compound  symmetry  case  method  remark  result
tetragonal TiAl(001) on a trigonal SnSe2(0001) substrate  -  -  ML-r2SCAN+rVV10 with HSE06 band edges  this method failed a lab check  electron barrier 0.2 eV
monoclinic As2Se3(010) with a tetragonal ZrO2(001) overlayer  -  -  ML-r2SCAN+rVV10 with HSE06 band edges  -  valence offset (film less substrate) -2.8 eV
β-Al1.25In0.25Ga0.5O3/β-Al1.25Ga0.75O3 heterostructure, coherently strained to (−201)-oriented β-Al0.5Ga1.5O3  -  -  an ML model of a dielectric-dependent hybrid+SOC  this method failed a lab check  hole barrier from the first layer into the second 0.2 eV
CaHf2SnS6  C2/m  (20-1) surface, from the bulk band edges  ML-DFT (r2SCAN)  -  ionization potential 5.2 eV
Sr3LuPtAu4  Pmmn  -  ML-DFT (r2SCAN)  without LO-TO splitting  highest zone-center phonon 151 cm-1
Ag3InF6  C2/m  (100) surface, from the bulk band edges  ML-hybrid DFT (HSE06)  -  ionization potential 7.7 eV
Mo(K) alloy at 550 K  -  -  ML-DFT (r2SCAN)  -  free energy of segregation to grain boundaries -2.3 eV
In0.0625Al0.9375As0.8125P0.1875/Al0.5625Ga0.4375As heterostructure, coherently strained to (001)-oriented GaAs  -  -  ML-HSE06+SOC  this method failed a lab check  electron barrier from the first layer into the second 0.3 eV